A fitted model's guesses (not calculations):

With ML-r2SCAN, we obtain for amorphous La50Ti28Hf22 oxide (remark: a learned potential made the glass) a static dielectric constant of 23.4.

Calculations on the β-Al1.25In0.25Ga0.5O3–β-Al0.75In0.5Ga0.75O3 heterointerface grown on β-Al1.5Ga0.5O3(001) with an ML model of a dielectric-dependent hybrid with spin–orbit coupling (remark: this method failed a lab check) yield a hole barrier from the first layer into the second of -0.38 eV.

Calculations on the V(Te) defect in AgYTe2 [P-3m1, no. 164] (in the growth that favours it most) with ML-r2SCAN with HSE06 band edges (remark: further charges may be stable) yield a formation energy with Fermi level in mid gap of 2.65 eV.

Calculations on ZrY3Pd4 [P4/mmm] with ML-r2SCAN yield a plasma frequency of 5.17 eV.

With ML-HSE06 with spin–orbit coupling, we obtain for the In0.25Al0.0625Ga0.6875Sb–In0.0625Al0.3125Ga0.625P heterointerface grown on GaP(001) (remark: this method failed a lab check) an electron barrier from the first layer into the second of 0.41 eV.

With ML-r2SCAN, we obtain for amorphous Al64Ru17Si16Ta3 oxide (remark: a learned potential made the glass) a predicted gap with tail states of 2.77 eV.

Calculations on Au2RhGaZn11 [Pmc21, no. 26] with ML-r2SCAN yield a shear modulus of 34.9 GPa.

Calculations on the (011) surface of (NH4)2PO2NH2S [P-1] (from the bulk band edges) with ML-r2SCAN+rVV10 yield an ionization energy of 5.43 eV.

Calculations on F on Se's site in BiLaSe3 [R3m] (in the growth that favours it most) with ML-r2SCAN+rVV10 with HSE06 band edges (remark: further charges may be stable) yield a formation energy with Fermi level in mid gap of 0.94 eV.

With ML-r2SCAN, we obtain for Rh4Y5Si10 [P4/mbm, no. 127] a bulk modulus of 130 GPa.

Calculations on Ge3RhS8 [P-6m2, no. 187] with ML-r2SCAN+rVV10 yield a shear modulus of 18.2 GPa.

With ML-r2SCAN+rVV10 with HSE06 band edges, we obtain for the Pt3Sn (111)–monolayer BiOCl interface (remark: this method failed a lab check) an electron barrier of 0.28 eV.

Calculations on the (101) surface of SrSc2O4 [Pnma] (from the bulk band edges) with ML-HSE06 yield an ionization energy of 6.68 eV.

With ML-r2SCAN, we obtain for a (321)-oriented BePd2Mn2 surface [Immm, no. 71] a work function of 4.35 eV.

Calculations on LaAs15O24 [Pm, no. 6] with ML-r2SCAN, without spin-orbit coupling, over all directions yield a mean electron effective mass of 2.23 m_e.

Calculations on a (011)-oriented SrCN2 surface [Pnma, no. 62] (from the bulk band edges) with ML-HSE06 yield an ionization energy of 5.26 eV.

Calculations on Ga2Zr2Mg [P4/mbm, no. 127] with ML-r2SCAN yield a formation energy of -0.54 eV/atom.

Calculations on YLuO2 [R-3m, no. 166] with ML-HSE06 yield a predicted band gap of 0.00 eV.

With ML-r2SCAN+U, we obtain for LiV2O4 [Imma] (at 300 K) an isotopically pure lattice thermal conductivity of 14.3 W/(m K).

With ML-r2SCAN, we obtain for the neutral V(O) defect in CrWO6 [Amm2, no. 38] (O-rich) a formation energy of 1.55 eV.

Calculations on Au7Mn8VF48 [Fmmm, no. 69] with ML-r2SCAN0 yield a predicted band gap of 2.78 eV.

Calculations on the (110) surface of KSrSbO3 [P213] (from the bulk band edges) with ML-HSE06 yield an ionization energy of 5.37 eV.

Calculations on NiRh6Ir5 [Cmmm] with ML-r2SCAN+rVV10 yield a bulk modulus of 324 GPa.

Calculations on Sr2CuH2S4O12 [P-1, no. 2] with ML-HSE06 yield a predicted band gap of 3.81 eV.

Calculations on ScRh3 on β-Ga2O3(001) with ML-r2SCAN with HSE06 band edges (remark: this method failed a lab check) yield an electron barrier of 0.07 eV.

With ML-HSE06 on a learned potential's paths, we obtain for Ca vacancy (V(Ca)) diffusion in CaLaO2 [R-3m, no. 166] (ion charge: 1, path: the easiest) a migration barrier of 1.29 eV.

Calculations on the SrGeO3–Sr0.5Ca0.5SnO3 heterointerface grown on SrZr0.5Sn0.5O3(001) with an ML model of a dielectric-dependent hybrid with spin–orbit coupling (remark: this method failed a lab check) yield an electron barrier from the first layer into the second of 1.49 eV.

With ML-r2SCAN+rVV10, we obtain for a TbZn (110)/NaO (10-10) junction (remark: this method failed a lab check) a work of separation of 3.84 J/m².

Calculations on amorphous CoAl (atomic ratio Co:Al = 88:12) with ML-r2SCAN (remark: a learned potential made the glass) yield a formation energy of 0.01 eV/atom.

Calculations on monolayer ZrNCl on WSi2(110) with ML-r2SCAN+rVV10 yield a unrelaxed work of separation of 0.38 J/m².

With ML-r2SCAN with HSE06's shift, we obtain for amorphous Ca–Si–O (21 at.% Ca, 19.4 at.% Si and 59.7 at.% O) (remark: a learned potential made the glass; this method failed a lab check) a predicted Tauc gap of 6.18 eV.

With ML-HSE06, we obtain for InCN2I [P-1, no. 2] a predicted band gap of 2.95 eV.